Surrogate-model predictions

Crystal & Theory & Remark & Work of separation [J/m²] \\
\hline
orthorhombic RuB$_{2}$(001)/trigonal Tm$_{2}$O$_{2}$S(01$\bar{1}$1) junction & surrogate r2SCAN+rVV10 & this method failed a lab check: work of separation & 1.71 \\
tetragonal BaSrTi$_{2}$O$_{6}$(110) [perovskite (100)]/cubic MgS(100) junction & surrogate r2SCAN+rVV10 & - & 0.92 \\
Pnma IrGe(001) on Fm-3m RbI(100) & surrogate r2SCAN+rVV10 & this method failed a lab check: work of separation & 0.43 \\
body-centered cubic Ta(100)/tetragonal InBi(001) junction & surrogate r2SCAN+rVV10 & - & 2.47 \\
Fm-3m Al(100) on R-3m Ca2AsI(10-14) & surrogate r2SCAN+rVV10 & this method failed a lab check: work of separation & 0.71 \\
R-3m PdCoO2(01-12) on Pm-3m LuMg(110) & surrogate r2SCAN+rVV10 & - & 3.8 \\
WC-type ZrTe(11$\bar{2}$0)/cubic ScPt(110) junction & surrogate r2SCAN+rVV10 & - & 1.8 \\
tetragonal BaO$_{2}$(001)/orthorhombic SrCO$_{3}$(101) junction & surrogate r2SCAN+rVV10 & - & 0.46 \\
P3121 GeO2(10-10) on Cmce BaSiN2(010) & surrogate r2SCAN+rVV10 & - & 1.4 \\
3C-Ag(111)/tetragonal CaMoO$_{4}$(101) junction & surrogate r2SCAN+rVV10 & this method failed a lab check: work of separation & 0.57 \\
orthorhombic RuB$_{2}$(110)/rhombohedral ZnSnO$_{3}$(11$\bar{2}$0) junction & surrogate r2SCAN+rVV10 & this method failed a lab check: work of separation & 2.41 \\
tetragonal W$_{2}$B(101)/face-centered cubic Pt(111) junction & surrogate r2SCAN+rVV10 & - & 5.33 \\
Fd-3m Ti2C(100) on I-42m Cu2CdGeTe4(001) & surrogate r2SCAN+rVV10 & this method failed a lab check: work of separation & 2.14 \\
post-perovskite CaPtO$_{3}$(110)/orthorhombic BaMgF$_{4}$(010) junction & surrogate r2SCAN+rVV10 & - & 0.91 \\
orthorhombic Bi$_{2}$GeO$_{5}$(100)/orthorhombic BaCO$_{3}$(101) junction & surrogate r2SCAN+rVV10 & - & 0.84 \\
Fm-3m Ir(100) on P-3m1 ZrTe2(0001) & surrogate r2SCAN+rVV10 & - & 1.75 \\
Fm-3m Co(111) on R-3m NaInSe2(10-14) & surrogate r2SCAN+rVV10 & this method failed a lab check: work of separation & 1.47 \\
Pm-3m TiRe(100) on R-3m NaYS2(10-14) & surrogate r2SCAN+rVV10 & this method failed a lab check: work of separation & 1.56 \\
rhombohedral B(01$\bar{1}$2)/wolframite-type InNbO$_{4}$(010) junction & surrogate r2SCAN+rVV10 & - & 3.32 \\
cubic BaSnO$_{3}$(100)/NaCl-type KH(100) junction & surrogate r2SCAN+rVV10 & - & 2.03 \\
hexagonal MgB$_{2}$(0001)/hexagonal Zr(0001) junction & surrogate r2SCAN+rVV10 & - & 7.02 \\
Pmmn RuB2(110) on Pm-3m TaIr3(110) & surrogate r2SCAN+rVV10 & - & 5.2 \\
Pm-3m TmMg(100) on Fm-3m Yb(110) & surrogate r2SCAN+rVV10 & - & 1.87 \\
tetragonal MoO$_{2}$(001)/cubic ZnS(100) junction & surrogate r2SCAN+rVV10 & this method failed a lab check: work of separation & 1.08 \\